Estimated by a model fitted to DFT

Within estimated HSE06, the Cu-N pair (CuHf–NO) in zircon-type hafnium silicate is found to have a binding energy (positive if they attract) (Cu_Hf(-1) + N_O(+1) → Cu_Hf–N_O(0)) of 2.7 eV.

Within surrogate HSE06, the Sn-N pair (Sn_Ga–N_i) in GaAs (gallium arsenide) is found to have a binding energy (positive if they attract) (Fermi level at mid-gap) of 0.52 eV.

Within surrogate HSE06, Ca migration by the vacancy mechanism in AlAs [F-43m] (zinc-blende, on Al's site, paired with a vacancy of Al, charge -4) is found to have a migration barrier of 2.13 eV.

Within ML-estimated HSE06, O on C's site next to interstitial C in C [Fd-3m] (remark: shallow levels aren't counted) is found to have a transition level above valence band (0/-1) of 3.72 eV.

Within ML-predicted HSE06, the B-Sn pair (BIn–SnZn) in InGaZnO4 (IGZO) [P2/m, No. 10] (an ordered alloy) is found to have a binding energy (positive if they attract) (between neutral defects) of 0.49 eV.

Within ML-predicted HSE06, the C-Lu pair (CGa–LuGa) in GaN (gallium nitride) is found to have a binding energy (positive if they attract) (C_Ga(+1) + Lu_Ga(0) → C_Ga–Lu_Ga(+1)) of 0.54 eV.

Within estimated r²SCAN, interstitial Cr (Cr_i) diffusion in ZrO2 (zirconia) [P42/nmc, No. 137] (tetragonal, triply positive) is found to have a migration barrier of 2.55 eV.

Interstitial Ru (Ru_i) diffusion in As2GaIn [P-4m2, No. 115] (ordered zinc-blende, singly positive) was studied in estimated r²SCAN, where its migration barrier equals 0.54 eV.

The B-O pair (B_Ga–O_i) in beta-gallium oxide [C2/m, No. 12] was studied in ML-predicted HSE06 (remark: shallow levels aren't counted), where its transition level above valence band (0/-2) equals 3.37 eV.

Within ML-predicted HSE06, Se on O's site next to Si on Hf's site in HfO2 [Pca21] is found to have a binding energy (positive if they attract) (Se_O(0) + Si_Hf(-2) → Se_O–Si_Hf(-2)) of 1.13 eV.

The C-Hf pair (CAl–HfAl) in AlN (aluminum nitride) was studied in ML-predicted HSE06 (remark: shallow levels aren't counted), where its transition level below conduction band (+1/0) equals 2.3 eV.

The Li-Sn pair (LiB–SnB) in h-boron nitride was studied in ML-HSE06, where its binding energy (positive if they attract) (Li_B(-2) + Sn_B(+1) → Li_B–Sn_B(-1)) equals 2.49 eV.

Within ML-HSE06, interstitial Cu next to interstitial H in wurtzite ZnO [P63mc] is found to have a binding energy (positive if they attract) (between neutral defects) of -0.16 eV.

Within ML-estimated HSE06, C on O's site next to interstitial Cr in alpha-Al2O3 [R-3c] (remark: shallow levels aren't counted) is found to have a transition level above valence band (+2/+1) of 2.9 eV.

Interstitial Ni (Ni_i) diffusion in LaAlO3 (lanthanum aluminate) [R-3c, No. 167] (rhombohedral, net charge 0) was studied in surrogate r²SCAN, where its migration barrier equals 1.23 eV.

The Ti-O pair (Ti_Ge–O_i) in Ge (germanium) was studied in estimated HSE06, where its binding energy (positive if they attract) (Fermi level at the valence band's top) equals 0.57 eV.